crystal, method, remark, EWF [eV]
"In₃Ru/ZrO₂ stack, with 4.5 O/nm² at the interface", ML-r2SCAN meta-GGA, a learned potential made the glass; this method failed a lab check, 4.54
Co3Ru on amorphous ZrO2, ML-r2SCAN meta-GGA, a learned potential made the glass; this method failed a lab check, 4.43
"Au₃Mn/HfSiO₄ stack, with 4.5 O/nm² at the interface", ML-r2SCAN meta-GGA, a learned potential made the glass; this method failed a lab check, 5.85
crystalline V₃Re/ZrO₂ stack, ML-r2SCAN meta-GGA, a learned potential made the glass; this method failed a lab check, 3.83
AuNb/HfSiO₄ stack, ML-r2SCAN meta-GGA, a learned potential made the glass; this method failed a lab check, 4.50
"crystalline TiIr/HfO₂ stack, with 2 O/nm² at the interface", ML-r2SCAN meta-GGA, a learned potential made the glass; this method failed a lab check, 4.20
Tl₃Zn/SiO₂ stack, ML-r2SCAN meta-GGA, a learned potential made the glass; this method failed a lab check, 3.71
CuZn/ZrO₂ stack, ML-r2SCAN meta-GGA, a learned potential made the glass; this method failed a lab check, 3.95
crystalline NiZrN2 on amorphous Al2O3 with 2 O/nm² between them, ML-r2SCAN meta-GGA, a learned potential made the glass; this method failed a lab check, 4.29
Al₃Rh/ZrO₂ stack, ML-r2SCAN meta-GGA, a learned potential made the glass; this method failed a lab check, 3.63
crystalline Nb₃Mg/ZrO₂ stack, ML-r2SCAN meta-GGA, a learned potential made the glass; this method failed a lab check, 3.59
Sn₃Tc/ZrO₂ stack, ML-r2SCAN meta-GGA, a learned potential made the glass; this method failed a lab check, 4.23
crystalline TiN/HfO₂ stack, ML-r2SCAN meta-GGA, a learned potential made the glass; this method failed a lab check, 3.67
In3Pt on amorphous ZrO2, ML-r2SCAN meta-GGA, a learned potential made the glass; this method failed a lab check, 4.00
Cd₃Pt/ZrO₂ stack, ML-r2SCAN meta-GGA, a learned potential made the glass; this method failed a lab check, 3.96
largely disordered Ru₃Pb/HfO₂ stack, ML-r2SCAN meta-GGA, a learned potential made the glass; this method failed a lab check, 4.42